# ML estimates for real and hypothetical materials

We ran ML-r2SCAN on InTaRu2 (I4/mmm) and found that its interband ε2 (0.5 eV) is 9.1.
When Mn2Pu (I4_1/amd) is calculated with ML-r2SCAN, the interband ε2 (0.5 eV) is 73.
When Sr4IrCu3 (Pmm2) is calculated with ML-r2SCAN, the interband ε2 (0.5 eV) is 38.5.
We ran ML-r2SCAN on HfMn2Ni2Ge3Ir (P4/nmm) and found that its interband ε2 (0.5 eV) is 46.
When Sc3SPt4 (I4/mmm) is calculated with ML-r2SCAN, the interband ε2 (0.5 eV) is 47.
When V15Ag2Mo10Rh3 (Cm) is calculated with ML-r2SCAN, the interband ε2 (0.5 eV) is 135.
When PdTc2Ti3 (Cm) is calculated with ML-r2SCAN, the interband ε2 (0.5 eV) is 60.
We ran ML-r2SCAN on Ga4ScNi (P6/mmm) and found that its interband ε2 (0.5 eV) is 46.
We ran ML-r2SCAN on Zn3Ba4 (C2/m) and found that its interband ε2 (0.5 eV) is 64.
We ran ML-r2SCAN on Pd3RhAu2In3 (P-62m) and found that its interband ε2 (0.5 eV) is 75.
When AlNiLa (Pnma) is calculated with ML-r2SCAN, the interband ε2 (0.5 eV) is 54.
We ran ML-r2SCAN on CoDyB (P4/nmm) and found that its interband ε2 (0.5 eV) is 27.9.
We ran ML-r2SCAN+rVV10 on SnCeSe (I4/mmm) and found that its interband ε2 (0.5 eV) is 26.0.
We ran ML-r2SCAN on SrY3S2 (Immm) and found that its interband ε2 (0.5 eV) is 38.5.
When CaN3Ag (C2/m) is calculated with ML-r2SCAN, the interband ε2 (0.5 eV) is 19.4.
We ran ML-r2SCAN on Mo2TiSi4 (Immm) and found that its interband ε2 (0.5 eV) is 49.
We ran ML-r2SCAN on PdSn5Ni2In5Mg (P4mm) and found that its interband ε2 (0.5 eV) is 130.
We ran ML-r2SCAN on AgMg11La (C2/m) and found that its interband ε2 (0.5 eV) is 100.
We ran ML-r2SCAN on In7Ba2Ge (P-4m2) and found that its interband ε2 (0.5 eV) is 45.2.
When PdFe6 (P4/mmm) is calculated with ML-r2SCAN, the interband ε2 (0.5 eV) is 54.
We ran ML-r2SCAN on AlGa2TiY (I-4m2) and found that its interband ε2 (0.5 eV) is 41.7.
We ran ML-r2SCAN on ZnRhCuMn (F-43m) and found that its interband ε2 (0.5 eV) is 41.7.
We ran ML-r2SCAN on Pd6AuZn5 (Immm) and found that its interband ε2 (0.5 eV) is 37.2.
When full-Heusler InHfRh2 is calculated with ML-r2SCAN, the interband ε2 (0.5 eV) is 20.9.